# Properties predicted by machine learning for real and hypothetical materials (not simulated directly)

When a-IrZrTi (atomic ratio Ir:Zr:Ti = 53:42:5) is calculated with ML-r2SCAN meta-GGA (remark: a learned potential made the glass), the formation energy is -0.7 eV/atom.

We ran ML-r2SCAN meta-GGA on a-PtHfCa (atomic ratio Pt:Hf:Ca = 70:24:6) (remark: a learned potential made the glass) and found that its formation energy is -1.0 eV/atom.

We ran ML-r2SCAN+rVV10 on amorphous Al50Mg46B4 oxynitride with 40% N (remark: a learned potential made the glass) and found that its formation energy is -2.3 eV/atom.

We ran ML-r2SCAN+rVV10 on amorphous H78Pd14Li8 oxide (remark: a learned potential made the glass) and found that its formation energy is -1.4 eV/atom.

We ran ML-r2SCAN+rVV10 on non-crystalline Ga–Al–W–In–O (20.9 at.% Ga, 8.4 at.% Al, 5.5 at.% W, 1.8 at.% In and 63.3 at.% O) (remark: a learned potential made the glass) and found that its formation energy is -2.3 eV/atom.

We ran ML-r2SCAN+rVV10 on amorphous Hf35As11Se54 (remark: a learned potential made the glass) and found that its formation energy is -1.3 eV/atom.

When amorphous Zr51Al45Si4 oxide is calculated with ML-r2SCAN+rVV10 (remark: a learned potential made the glass), the formation energy is -3.4 eV/atom.

We ran ML-r2SCAN meta-GGA on a-FeCoB (atomic ratio Fe:Co:B = 41:33:26) (remark: a learned potential made the glass) and found that its formation energy is 0.0 eV/atom.